Ba<sub>2</sub>InAlSe<sub>5</sub> in #36 was studied in ML-r2SCAN+rVV10, where its CBM effective mass equals 0.37 m_e.

Within ML-r2SCAN+rVV10 with HSE06 band edges, a hexagonal YSi<sub>2</sub>(10-11) contact to cubic GaP(110) (remark: this method failed a lab check) is found to have a barrier height Φ<sub>Bn</sub> of 1.24 eV.

The (100) surface of Y3Co2Ge7 in Cmmm was studied in ML-r2SCAN, where its γ<sub>surf</sub> equals 1.13 J/m2.

Po<sub>2</sub>W<sub>2</sub>C<sub>3</sub> in #12 was studied in ML-r2SCAN, where its E<sub>f</sub> equals 0.09 eV atom⁻¹.

Within ML-r2SCAN+rVV10 with HSE06 band edges, the LaInO<sub>3</sub>(001) (orthorhombic perovskite structure)–Li(110) interface is found to have a barrier height Φ<sub>Bn</sub> of 0.70 eV.

The (102) surface of LiGeNbO5 in Pnma was studied in ML-r2SCAN+rVV10, where its valence band maximum below the vacuum level equals 6.84 eV.

Ge on N's site in Ge3N4 in P63/m was studied in ML-HSE06 (remark: further charges may be stable), where its transition level ε(0/-1) measured from the VBM equals 2.85 eV.

1L HfS<sub>2</sub>/In(101) was studied in ML-r2SCAN+rVV10 with HSE06 band edges (remark: this method failed a lab check), where its barrier height Φ<sub>Bn</sub> equals 0.24 eV.

amorphous Si<sub>0.56</sub>Te<sub>0.22</sub>S<sub>0.22</sub> was studied in ML-r2SCAN (remark: a learned potential made the glass), where its static dielectric constant ε<sub>0</sub> equals 10.0.

Within ML-r2SCAN+rVV10 with HSE06 band edges, the tetragonal MgF<sub>2</sub>(100)/rhombohedral Y<sub>6</sub>WO<sub>12</sub>(01-12) interface is found to have a valence-band offset (MgF<sub>2</sub> minus Y<sub>6</sub>WO<sub>12</sub>) of -3.48 eV.

Within ML-r2SCAN, Ag<sub>2</sub>SiF<sub>8</sub> in #164 is found to have a predicted energy band gap of 0.68 eV.

V<sub>O</sub> in Ag<sub>2</sub>PO<sub>3</sub>Cl in #15 was studied in ML-HSE06 (remark: further charges may be stable), where its transition level ε(+1/0) measured from the VBM equals 0.51 eV.